Surrogate-model predictions

estimated r²SCAN+rVV10 run on tetragonal MnIr(101) on top of tetragonal Ti₅Se₄(110) finished: ideal work of separation = 2.02 J/m^2
estimated r²SCAN+rVV10 run on trigonal Cs₂PtC₂(101̄0) on top of HfO₂(011) (Pbca) finished: ideal work of separation = 0.89 J/m^2